| formula | functional | electron barrier [eV] |
|---|---|---|
| interface between Cu(111) and Si-terminated La₂SiO₅(010) | ML-r²SCAN+rVV10 with HSE06 band edges | 2.31 |
| interface between Ni(001) and corundum-type Ga₂O₃(011̄2) | ML-r²SCAN+rVV10 with HSE06 band edges | 1.41 |
| NiAl(110) on MgF2(100) (rutile structure) | ML-r²SCAN+rVV10 with HSE06 band edges | 2.65 |
| interface between Nb(110) and SnO(001) | ML-r²SCAN+rVV10 with HSE06 band edges | -0.16 |
| interface between In(101) and NaF(001) | ML-r²SCAN+rVV10 with HSE06 band edges | 3.41 |
| interface between Ag(111) and YTaO₄(1̄11) | ML-r²SCAN+rVV10 with HSE06 band edges | 1.72 |
| K(110) on Sr2TiO4(001) (K2NiF4 structure) | ML-r²SCAN+rVV10 with HSE06 band edges | 0.20 |
| interface between AgMg(110) and CaTiO₃(100) | ML-r²SCAN+rVV10 with HSE06 band edges | 0.10 |